Crystal	Symmetry	Method	Remark	Estimated gap slope with log volume [eV]
Sr3BP3	P4/mmm, no. 123	ML-DFT-r2SCAN	-	1.40
LaSF	P3m1, no. 156	ML-r²SCAN+rVV10	-	0.21
SrTiRhO6	P312, no. 149	ML-DFT-r2SCAN	-	0.26
Mg4Te3O	Pm-3m	ML-DFT-r2SCAN	-	-0.90
double perovskite Sr2MgTeO6	I4/m, no. 87	ML-DFT-r2SCAN	-	-8.31
CsAlVF6	P21, no. 4	ML-r²SCAN+U	-	-3.34
RuAsP	P21/c, no. 14	ML-DFT-r2SCAN	-	-0.71
Ba5Ga6O14	Cmc21, no. 36	ML-DFT-r2SCAN	-	-3.46
CuTaSe3	Pnma, no. 62	ML-r²SCAN+rVV10	-	0.77
Ba4SiAs4	P-43n, no. 218	ML-r²SCAN+rVV10	-	0.84
K4Dy3BiS8	R-3m, no. 166	ML-DFT-r2SCAN	4f levels left out	1.61
RbCuCo(PO4)2	P21/c, no. 14	ML-r²SCAN+U	-	-0.05